formula	method	remark	unrelaxed work of separation [J/m²]
film of Pd₃Cu on HfO₂, interfacial oxygen 7 nm⁻²	ML-r2SCAN	a learned potential made the glass	2.20
film of MoIr on ZrO₂	ML-r2SCAN	a learned potential made the glass	2.95
film of Al₃Pb on ZrO₂	ML-r2SCAN	a learned potential made the glass	1.54
film of AlBe on Al₂O₃, interfacial oxygen 2 nm⁻²	ML-r2SCAN	a learned potential made the glass	2.32
film of Pt₃Sb on HfO₂, interfacial oxygen 7 nm⁻²	ML-r2SCAN	a learned potential made the glass	2.36
film of largely disordered CrNi on Al₂O₃	ML-r2SCAN	a learned potential made the glass	2.63
film of crystalline Zr₃MoN₄ on ZrO₂, interfacial oxygen 4.5 nm⁻²	ML-r2SCAN	a learned potential made the glass	5.34
film of IrPd on Al₂O₃	ML-r2SCAN	a learned potential made the glass	1.06